Learned estimates of DFT results for real and hypothetical materials (not first-principles results):

ML-r2SCAN+rVV10 with HSE06 band edges run on TiAl(101) on Na2O(111) (antifluorite structure) finished: barrier height Φ_Bn = 2.38 eV